Surrogate-model predictions

the TmIn3(110) (Pm-3m)/TbZn(110) (Pm-3m) interface was studied in surrogate r2SCAN+rVV10, where its work of separation per unit area equals 2.04 J/m². Within surrogate r2SCAN+rVV10, lanthanum(111) deposited on ε-TaN-type tantalum nitride (10−11) (remark: this method has passed no lab check, and failed one on pairs that react) is found to have an interface separation energy of 2.97 J/m². Within surrogate r2SCAN+rVV10, Cmcm HfSi2(010) on Fddd BaAu2P4(001) (remark: this method failed a lab check: work of separation) is found to have a work of separation per unit area of 2.55 J/m². Within surrogate r2SCAN+rVV10, the TbMg(111) (Pm-3m)/aluminum(111) (Fm-3m) interface is found to have a work of separation per unit area of 2.09 J/m². Fd-3m LiGa(110) on Pm-3m VIr3(110) was studied in surrogate r2SCAN+rVV10, where its work of separation per unit area equals 3.82 J/m². Within surrogate r2SCAN+rVV10, the HfMo2(110) (Fd-3m)/zinc hexafluorostannate (01-12) (R-3) interface (remark: this method failed a lab check: work of separation) is found to have a work of separation per unit area of 2.86 J/m². Within surrogate r2SCAN+rVV10, the ruthenium diarsenide (101) (Pnnm)/ruthenium ditelluride (100) (Pa-3) interface is found to have a work of separation per unit area of 1.96 J/m². the Ti5Al2C3(0001) (R-3m)/Ba3GeO(010) (Pnma) interface was studied in surrogate r2SCAN+rVV10 (remark: this method failed a lab check: work of separation), where its work of separation per unit area equals 1.49 J/m².